ML-DFT-r2SCAN gives CaBiAsO₆ (P312, trigonal) a shear modulus of 53 GPa.
ML-DFT-HSE06 gives Ca2ZnAsP (Cmc21) a shear modulus of 36.5 GPa.